Properties predicted by machine learning for materials that may not exist (not simulated directly)

With ML-r2SCAN+rVV10 with HSE06 band edges, we obtain for the rock salt-type LiCl(110)–CuPd(110) interface a Schottky barrier Φ_n of 4.09 eV.
Calculations on the fluorite-type PbF₂(110)–Cu(111) interface with ML-r2SCAN+rVV10 with HSE06 band edges yield a Schottky barrier Φ_n of 2.46 eV.
With ML-r2SCAN+rVV10 with HSE06 band edges, we obtain for the fluorite-type SrF₂(110)–Os(0001) interface a Schottky barrier Φ_n of 4.16 eV.
Calculations on the fluorite-type SrF₂(111)–Co(0001) interface with ML-r2SCAN+rVV10 with HSE06 band edges yield a Schottky barrier Φ_n of 3.45 eV.
Calculations on the scheelite-type BaWO₄(101)–Pt₃Sn(111) interface with ML-r2SCAN+rVV10 with HSE06 band edges yield a Schottky barrier Φ_n of 3.13 eV.
Calculations on the B-type pentoxide-type Nb₂O₅(111)–Re(0001) interface with ML-r2SCAN+rVV10 with HSE06 band edges yield a Schottky barrier Φ_n of 0.57 eV.
Calculations on CuPd(110) on Al2O3(11−20) (corundum structure) with ML-r2SCAN+rVV10 with HSE06 band edges yield a Schottky barrier Φ_n of 3.63 eV.
With ML-r2SCAN+rVV10 with HSE06 band edges, we obtain for Al3Sc(111) on Mg-ended KMgF3(001) (cubic perovskite structure) a Schottky barrier Φ_n of 3.83 eV.
With ML-r2SCAN+rVV10 with HSE06 band edges, we obtain for the A-type sesquioxide-type La₂O₃(0001)–Ga(010) interface a Schottky barrier Φ_n of 1.99 eV.
With ML-r2SCAN+rVV10 with HSE06 band edges, we obtain for the wurtzite-type AlN(101̄0)–Cd(0001) interface a Schottky barrier Φ_n of 2.79 eV.
With ML-r2SCAN+rVV10 with HSE06 band edges, we obtain for the scheelite-type HfGeO₄(001)–Mo(110) interface a Schottky barrier Φ_n of 1.95 eV.
With ML-r2SCAN+rVV10 with HSE06 band edges, we obtain for Os(0001) on Nb2O5(100) (B-type pentoxide structure) a Schottky barrier Φ_n of 0.87 eV.